Surrogate-model predictions

When a nearest-neighbor pair of Y at an Al site and Mn substituting for Al in wurtzite AlN is calculated with ML-predicted HSE06, the complex binding energy, Mn_Al(+2) + Y_Al(0) → Mn_Al–Y_Al(+2) is 0.17 eV.
When Ca on the Ga site next to a K atom at an interstitial site in wurtzite GaN is calculated with surrogate HSE06, the energy released by the reaction Ca_Ga(0) + K_i(+1) → Ca_Ga–K_i(+1) is 0.36 eV.